Machine-learning estimates, not calculations

With ML-estimated HSE06, we obtain for a complex of hafnium replacing an oxygen atom and an extra, interstitial oxygen atom in m-HfO2 an energy gain upon Hf_O(+4) + O_i(-2) → Hf_O–O_i(+2) of 4.18 eV. With surrogate r2SCAN, we obtain for the +2 state of interstitially diffusing Mo in GeO2 (α-quartz) a rate-limiting migration barrier of 1.34 eV. Calculations on B at a site normally held by Ga adjacent to substitutional Be on the Zn site in InGaZnO4 (P2/m) (an ordered alloy) with surrogate HSE06 yield a E_B (neutral) of 0 eV. With estimated HSE06, we obtain for Ru migration by the interstitial mechanism in WSe2 (P63/mmc) (bulk 2H, charge +1) a migration enthalpy of 1.29 eV. With surrogate HSE06, we obtain for the nearest-neighbour pair of Fe at an interstitial site and the Cl interstitial in C (Fd-3m) a binding energy (attraction positive) for Cl_i(-1) + Fe_i(-1) → Cl_i–Fe_i(-2) of 1.89 eV. Calculations on the Mo_Al-Fe_i complex in α-Al2O3 with ML-HSE06 (remark: shallow levels aren't counted) yield a E_C − ε(+6/+5) of 7.42 eV. Calculations on molybdenum at a gallium site beside hafnium replacing a gallium atom in β-Ga2O3 with ML-HSE06 yield a binding energy (positive if they attract) (between neutral defects) of 0.07 eV. With ML-predicted HSE06, we obtain for the Ga_Ti-Na_i complex in anatase TiO2 a pair binding energy (Ga_Ti(0) + Na_i(+1) → Ga_Ti–Na_i(+1)) of 0.21 eV. Calculations on a Be_Ga substitution next to a H interstitial in zinc-blende GaP (F-43m) with ML-estimated HSE06 yield a binding energy, neutral complex from neutral partners of 2.65 eV. With ML-predicted HSE06, we obtain for Si substituting for Zr next to an extra, interstitial Cu atom in monoclinic ZrO2 a binding energy of the pair in charge state -1 of 1.6 eV. With ML-HSE, we obtain for a vacancy of Si next to interstitial vanadium (V, which isn't a vacancy) in diamond cubic Si (Fd-3m) (remark: shallow levels aren't counted) a trap level E$_{t}$ − E$_{v}$ (+/0) of 0.35 eV. Calculations on a complex of P substituting for O and a Zr atom occupying an In site in bixbyite In2O3 with surrogate HSE06 yield a binding energy in the neutral charge state of 0.9 eV. With ML-predicted HSE06, we obtain for arsenic substituting for nitrogen next to a carbon atom occupying a nitrogen site in wurtzite AlN a binding energy of the neutral pair of 0.74 eV. Calculations on the 1NN complex of Ti on the Ga sublattice with substitutional Ti on the Ga site in hexagonal GaN with ML-predicted HSE06 yield a binding energy of the neutral pair of 0.34 eV. With ML-HSE06, we obtain for a complex of Ga on the Si sublattice and substitutional Si on the N site at nearest-neighbour separation in sinoite (Si2N2O) (remark: shallow levels aren't counted) a 0/-1 thermodynamic level (from VBM) of 2.73 eV. Calculations on As occupying one In site and one As atom in place of a host In atom side by side in zinc-blende InP with surrogate HSE06 yield a binding energy for E_F pinned at mid-gap of 0.34 eV. With estimated r2SCAN, we obtain for N on interstitial sites in charge state -2 in SiC (4H) a migration enthalpy of 2.2 eV. Calculations on arsenic in place of one silicon atom next to niobium in place of one silicon atom in alpha-quartz SiO2 (P3221) with ML-predicted HSE06 yield a stabilization energy of the pair in As_Si(+1) + Nb_Si(+1) → As_Si–Nb_Si(+2) of -0.75 eV. Calculations on S atom at an interstitial site [-2] in SiGe, ordered as zinc blende (the real alloy is random) with surrogate r2SCAN yield a migration barrier of 1.26 eV. Calculations on one Ta atom in place of a host Hf atom as a nearest neighbour of the Be-on-Zr substitution in HfZrO4 (Pc) (an ordered alloy) with ML-estimated HSE06 (remark: shallow levels aren't counted) yield a -2/-3 level relative to the VBM of 5.27 eV. With surrogate HSE06, we obtain for Te_O bound to a nearest-neighbour O vacancy in the 0 charge state in ZnO (wurtzite) a migration enthalpy of 2.92 eV. With ML-estimated HSE06, we obtain for Zr occupying one Si site as a nearest neighbour of the Se_N substitutional defect in beta-Si3N4 (P63/m) a binding energy associated with Se_N(+1) + Zr_Si(-1) → Se_N–Zr_Si(0) of 1.16 eV. With ML-predicted HSE06, we obtain for a complex of Al on the Ga site and O on the As site in zinc-blende GaAs a complex binding energy for total charge +1 of 0.4 eV. With ML-estimated HSE06, we obtain for substitutional La on the Mo sublattice paired with substitutional Ni on the Mo sublattice in 2H-MoS2 (P63/mmc) a binding energy of the neutral pair of 0.8 eV.